All values below are estimates from a machine-learned model of what the named method would give, not calculations or measurements. Some random noise has been added.

The surrogate r2SCAN relaxed work of separation (cost per unit area of detaching the film, with the impurity on the more favourable face) for a film of Fe(110) on Al-ended γ-LiAlO2-type LiAlO2(101) with an amount of H equivalent to 1/2 ML at the interface (remark: not checked against measurements) is 1.1 J/m2.
With surrogate r2SCAN, the relaxed work of separation (impurity left on the energetically preferred surface) for TiAl-ended Ti3AlC(001) (antiperovskite structure) coated with Sr(111), with N impurities at 5.1e14 cm⁻² at the boundary (remark: not checked against measurements) is 0.95 J/m2.
[surrogate r2SCAN] The interfacial work of separation (both surfaces relaxed, impurity retained by the one that binds it more strongly) for a layer of RuAl(110) on a substrate of MnP-type NiGe(011) with an amount of B equivalent to 0.55 ML sandwiched between them (remark: not checked against measurements) is about 2.60 J/m².
We consider a layer of Cu(111) on a substrate of orthorhombic perovskite-type LaScO3(100) with 1.0e15 atoms/cm² of C sandwiched between them (remark: not checked against measurements), for which the surrogate r2SCAN relaxed separation energy per unit area is 0.6 J/m².
The separation energy per unit area (after relaxation, impurity kept on the side that minimizes the energy) for a film of Pd(111) on SrSnO3(001) (orthorhombic perovskite structure) with 9.8 atoms of N per square nanometre at the interface (remark: not checked against measurements), according to surrogate r2SCAN, is 0.1 J/m2.
The entry for CuAl2-type Ni2B(101) covered first with 9.4 atoms of O per square nanometre and then with CuZn(110) (remark: not checked against measurements) records the surrogate r2SCAN interfacial work of separation (both surfaces relaxed, impurity retained by the one that binds it more strongly) as about 1.1 J/m2.
With the surrogate r2SCAN+rVV10 functional, the interfacial work of separation for the NiAl(110)/B-ended aluminium diboride-type YB2(0001) junction incorporating Cl at an areal density of 13.8 nm^-2 (remark: this method has passed no lab check, and failed one on pairs that react) works out to about 1.6 J/m².
This section concerns the Na(110)/ZrO2(111) (baddeleyite structure) boundary decorated with 5.1e14 Cl atoms per square centimetre (remark: this method failed a lab check: a work of adhesion's change between two substrates), whose interfacial work of separation (both surfaces relaxed, impurity retained by the one that binds it more strongly) in surrogate r2SCAN+rVV10 is 0.92 J/m2.
What does surrogate r2SCAN+rVV10 give for the interfacial work of separation of tetragonal zirconia-type HfO2(101) covered first with H at 5.4 atoms per nm² and then with Cr(110) (remark: this method failed a lab check: a work of adhesion's change between two substrates)? 1.4 J/m2.
